1. a-Ag15Ge29Sb11Te45: ML-r2SCAN with HSE06's shift (remark: a learned potential made the glass; this method failed a lab check) estimated optical gap E_opt from Tauc extrapolation 0.33 eV
2. a-SiAlCaOxNy (Si:Al:Ca = 75:19:6, O:N = 57:43): ML-r2SCAN (remark: a learned potential made the glass) εs 7.27
3. Ag1 Hg1 I1 Se1 [Pmma], Ag_i diffusion, ion charge: 1, path: the easiest: ML-r2SCAN+rVV10 on a learned potential's paths migration barrier 0.10 eV
4. InN(0001)A (P63mc) on top of GeO2(100) (P42/mnm): ML-r2SCAN+rVV10 with HSE06 band edges band offset VBM(film) − VBM(substrate) 1.90 eV
5. Cd0.75Mg0.25Se/Zn0.375Cd0.625Se on InP(001): ML-HSE06 + spin-orbit coupling (remark: this method failed a lab check) band offset CBM(second layer) − CBM(first layer) -0.04 eV
6. Ag2 In3 Mg3 Pd1(10-10) surface [P-62m]: ML-r2SCAN workfunction 4.03 eV
7. film of Ta2Si on SiGe(110): ML-r2SCAN with HSE06 band edges (remark: this method failed a lab check) Schottky barrier Φn 0.59 eV
8. a-Al0.4Zr0.33Nb0.27O1.935: ML-r2SCAN+rVV10 (remark: a learned potential made the glass) Young's modulus 125 GPa
9. Cs2 Ge1 Mg1 S4(010) surface [Fddd], from the bulk band edges: ML-HSE06 E_vac − E_VBM 5.80 eV
10. Mg-terminated KMgF3(001)/Cu(001) interface: ML-r2SCAN+rVV10 (remark: this method failed a lab check) interfacial work of separation 0.51 J/m2
11. Ca1 O4 Se1 [I41/a], point defect F_O: ML-DD-RSH-CAM (remark: further charges may be stable) E(+1/0) - E_VBM 4.06 eV
12. Fe1 Mn10 Pt2 Rh7 [Pc]: ML-r2SCAN plasma energy ħω_p 2.90 eV
13. Ba1 Ge2 Ni2 [I4/mmm]: ML-r2SCAN (remark: without LO-TO splitting) ω_max(Γ) 248 cm^-1
14. Gd2 Hf2 O9 Pd6 [R-3m]: ML-r2SCAN plasma energy ħω_p 2.68 eV
15. amorphous Sn72In17Zr11 oxide: ML-r2SCAN+rVV10 (remark: a learned potential made the glass) mass density 6.49 g/cm³
16. Sc2O3(110)/RuAl(110) interface: ML-r2SCAN+rVV10 (remark: this method failed a lab check) interfacial work of separation 1.38 J/m2
17. MoHf on amorphous ZrO2: ML-r2SCAN (remark: a learned potential made the glass) unrelaxed work of separation 3.94 J/m2
18. 1L BiOI supported on Sb(01-12): ML-r2SCAN+rVV10 unrelaxed work of separation W_sep 0.27 J/m2
19. a-Y0.48Zr0.41Te0.11O1.76: ML-r2SCAN+rVV10 (remark: a learned potential made the glass) mass density 5.37 g/cm³
20. CoSi(100) (P213) on a ZrO2(110) (P21/c) substrate: ML-r2SCAN+rVV10 (remark: this method failed a lab check) interfacial work of separation 1.48 J/m2
21. Ce2 Hf2 O5 Se2 [I4/mmm]: ML-r2SCAN G-modulus 54 GPa
22. crystalline Mo3ZrN4 on amorphous ZrO2 with 7 O/nm² between them: ML-r2SCAN (remark: a learned potential made the glass; this method failed a lab check) effective work function 4.80 eV
23. C18H20N8CuO2 [P-1]: ML-r2SCAN+rVV10 mh 16.6 m_e
24. Ga0.375Al0.625N/In0.1875Al0.5625Ga0.25N heterojunction (substrate: GaN(0001)): ML-HSE06 + spin-orbit coupling (remark: this method failed a lab check) band offset VBM(first layer) − VBM(second layer) -0.21 eV